Estimates for ideal, clean interfaces

crystal & theory & remark & work of separation [J/m²] \\
\hline
P4/mbm Nb3Si2 (100) on Cmc2_1 Ag2GeS3 (110) & ML-predicted r²SCAN+rVV10 & this method failed a lab check: work of separation & 3.19 \\
P-3m1 SiTe2(0001) on I41/amd LuPO4(100) & ML-predicted r²SCAN+rVV10 & this method failed a lab check: work of separation & 0.25 \\
Cmc21 BaZnF4(110) on Fm-3m CaS(100) & ML-predicted r²SCAN+rVV10 & - & 0.82 \\
I4/mmm In(101) on Pm-3m NbO(100) & ML-predicted r²SCAN+rVV10 & - & 2.43 \\
I4/mcm Mo2B(101) on Fm-3m Pd(111) & ML-predicted r²SCAN+rVV10 & - & 4.65 \\
Pm-3m LiTl(110) on Cmcm YGe3(021) & ML-predicted r²SCAN+rVV10 & - & 1.27 \\
Fm-3m Co2MnGa (110) on R-3m Bi2Se3 (0001) & ML-predicted r²SCAN+rVV10 & this method failed a lab check: work of separation & 1.12 \\
Hf(0001) on B-ended Mo2B(001) (CuAl2 structure) & ML-predicted r²SCAN+rVV10 & this method has passed no lab check, and failed one on pairs that react & 4.78 \\
R-3m Y2C(0001) on Fm-3m SrO(100) & ML-predicted r²SCAN+rVV10 & this method failed a lab check: work of separation & 0.47 \\
Fm-3m Al (111) on Fm-3m Rh (100) & ML-predicted r²SCAN+rVV10 & - & 5.33 \\
I-42d ZnGeP2 (100) on R-3m Ba3P2O8 (01-15) & ML-predicted r²SCAN+rVV10 & - & 0.6 \\
Fd-3m LaNi2 (111) on C2/m In2Ge2O7 (010) & ML-predicted r²SCAN+rVV10 & this method failed a lab check: work of separation & 2.71 \\